| crystal | space group | case | method | remark | result |
|---|---|---|---|---|---|
| Ga3BN4 | P-4m2 | neutral N vacancy, N-rich | ML-r²SCAN | - | E_f 3.00 eV |
| Cu2MoO3 | P21/m | - | ML-r²SCAN | - | estimated E_gap 0.00 eV |
| Pd | Fm-3m | dilute Ru solute | ML-r²SCAN | - | heat of solution with respect to the pure elemental solute 0.49 eV |
| CoSi2 (111)/ML GaTe junction | - | - | ML-r2SCAN+rVV10 with HSE06 band edges | this method failed a lab check | n-type SBH 1.27 eV |
| Sc2NiIr3 | R-3m | - | ML-r²SCAN | - | estimated E_gap 0.00 eV |
| Ag2CoCl5 | Cmcm | - | ML-r2SCAN+rVV10 | - | formation energy per atom -0.71 eV per atom |
| amorphous Al54Si23La23 oxide | - | - | an ML model of a learned potential | - | density ρ 3.70 g/cm^3 |
| MoS2I2 bilayer | - | - | ML-r2SCAN+rVV10 | this method failed a lab check | ideal work of separation 0.233 J/m^2 |